Estimated by a model fitted to DFT

## 2H-WS2 in P63/mmc, Ga on W's site next to Re on W's site
ML-predicted HSE06 hybrid DFT results
remark: shallow levels aren't counted
acceptor ionization energy (−1/0): 0.07 eV

## tetragonal SrTiO3 in I4/mcm, Fe on Ti's site next to W on Ti's site
ML-predicted HSE06 hybrid DFT results
pair binding energy (positive = bound) for neutral defects: 2.53 eV

## GaP in F-43m, vanadium migration by the interstitial mechanism, zinc-blende, charge +4
ML-r2SCAN meta-GGA results
migration barrier: 1.87 eV

## zinc-blende Si$_{0.5}$Ge$_{0.5}$ in F$\bar{4}$3m, complex formed by interstitial vanadium and a S dopant on a Ge site, alloy in an ordered configuration
ML-predicted HSE06 hybrid DFT results
remark: shallow levels aren't counted
(0/+1) CTL above the VBM: 0.83 eV

## diamond (C), complex formed by interstitial Cu and a substitutional P dopant
ML-HSE06 hybrid DFT results
pair binding energy (positive = bound) for $\mathrm{P_{C}}^{•}$ + $\mathrm{Cu_{i}}^{•}$ → ($\mathrm{P_{C}}$-$\mathrm{Cu_{i}}$)$^{••}$: -1.3 eV

## 4H-SiC in P6$_3$mc, complex formed by a Cl dopant on a C site and a Bi dopant on a Si site
ML-HSE06 hybrid DFT results
remark: shallow levels aren't counted
acceptor ionization energy (−1/0): 2.82 eV

## bixbyite In2O3 in Ia-3, W on In's site next to interstitial Cr
ML-estimated HSE06 hybrid DFT results
pair binding energy (positive = bound) for Fermi energy at mid-gap: -1.72 eV

## rutile GeO$_2$ in P4$_2$/mnm, Ba interstitial migration, 2+ charge state
ML-r2SCAN meta-GGA results
migration barrier: 1.12 eV